Predictions of a model fitted to DFT for real and hypothetical materials (not calculations)

crystal  method  interfacial energy γ [J/m^2]
SrGe on Ga2AsP(001)  ML-r2SCAN  -0.26